CdMg2SbAs (P3m1, trigonal) by ML-r²SCAN and r²SCAN+rVV10 -> ε(0) 23.0
Mn3Cu4Ni2(10-11) slab (P63/m, hexagonal) by ML-r2SCAN -> surface energy σ 1.96 J/m²
Mn(HTeO3)2·2H2O (P21/c, monoclinic) by ML-HSE06 -> ε_inf 3.13
CaPdP2O7 (P21/c, monoclinic), neutral vacancy on the O sublattice (V_{O}), O-rich conditions by ML-r2SCAN -> energy of formation 3.73 eV